# Output of a DFT surrogate for materials that may not exist (not calculations)

Within ML-r²SCAN+rVV10 with HSE06 band edges, P63/mmc InSe(0001) on Pmn21 Ag3AsS4(010) is found to have a band offset VBM(InSe) − VBM(Ag3AsS4) of 0.36 eV. tetragonal K2HgO2(110) covered by rhombohedral CaCN2(11-20) was studied in ML-r²SCAN+rVV10 with HSE06 band edges, where its band offset VBM(CaCN2) − VBM(K2HgO2) equals 0.94 eV. cubic Tl2PtCl6(111) covered by orthorhombic AlGaN2(100) [wurtzite (11-20)] was studied in ML-r²SCAN+rVV10 with HSE06 band edges, where its band offset VBM(AlGaN2) − VBM(Tl2PtCl6) equals 0.85 eV. tetragonal MnO2(100) covered by orthorhombic perovskite YScO3(100) was studied in ML-r²SCAN+rVV10 with HSE06 band edges, where its band offset VBM(YScO3) − VBM(MnO2) equals -0.79 eV.